Machine-learning estimates, not calculations

- I4/mmm Y2BiO2(001)/Im-3m V(110) interface: surrogate r2SCAN+rVV10 work of separation W_sep 2.9 J/m2
- F-43m InSb(111)A on P-421m BaTe3(100): surrogate r2SCAN+rVV10 work of separation W_sep 0.9 J/m2